Approximate values from a learned model for real and hypothetical materials:

ML-DFT (r2SCAN) run on rhombohedral Cs2Al4InPt4 (space group R-3m), (0001) surface plane finished: r²SCAN adsorption energy of F = -1.5 eV
ML-RPBE run on Ba3Ra3Gd2Bi2O2 (space group Cmcm), (001) surface finished: RPBE-calculated adsorption energy E_ads for CO = -1.1 eV
ML-DFT (r2SCAN) run on MnCo4B2P (space group I4/mcm), (001) surface finished: r²SCAN adsorption energy of F = -0.6 eV
ML-BEEF-vdW, on RPBE's structures run on orthorhombic MnFe2Ir5 (space group Pbam), (201) surface plane finished: E_ads of CO (BEEF-vdW) = -2.0 eV
ML-RPBE run on orthorhombic BaCuIn2 (space group Cmcm), (010) surface plane finished: energy of oxygen adsorption with the revised Perdew–Burke–Ernzerhof (RPBE) functional = -0.8 eV
ML-RPBE run on hexagonal O2Pt5 (space group P63/mmc), (0001) surface plane finished: energy of hydrogen adsorption with the revised Perdew–Burke–Ernzerhof (RPBE) functional = -0.7 eV
ML-RPBE run on tetragonal Ga2SnTe (space group I-42d), (110) surface plane finished: energy of hydrogen adsorption with the revised Perdew–Burke–Ernzerhof (RPBE) functional = 0.3 eV
ML-DFT (r2SCAN) run on orthorhombic ordered Zr0.5Ti2.5GeN3 (space group Cmme), (010) surface plane finished: r²SCAN adsorption energy of F = -0.8 eV
ML-RPBE run on tetragonal Ni12InSn3 (space group P4/mmm), (100) surface plane finished: RPBE-calculated adsorption energy E_ads for CO = -1.8 eV
ML-RPBE run on monoclinic Gd9Sn2Ge4Ir21 (space group Pm), (110) surface plane finished: energy of oxygen adsorption with the revised Perdew–Burke–Ernzerhof (RPBE) functional = -0.9 eV
ML-DFT (r2SCAN) run on orthorhombic Na8Zn3Cu9Au4 (space group P21212), (110) surface plane finished: r²SCAN adsorption energy of H = -0.3 eV
ML-DFT (r2SCAN) run on tetragonal SnCo3Ti2 (space group P4/mmm), (110) surface plane finished: r²SCAN adsorption energy of H = -0.9 eV